Estimates for ideal, clean interfaces

ML-r²SCAN+rVV10 run on mullite-type Bi2Al4O9(001) covered by cubic SrPd2(100) (remark: this method failed a lab check: work of separation) finished: work of separation = 2.38 J/m²
ML-r²SCAN+rVV10 run on Pnma Ni2Ge(100) on P6/mmm VB2(10-11) finished: work of separation = 3.01 J/m²